## TmAuW2O8 in Cc, no. 9
ML-HSE06 hybrid DFT results
remark: 4f levels left out
estimated electronic band gap: 3.23 eV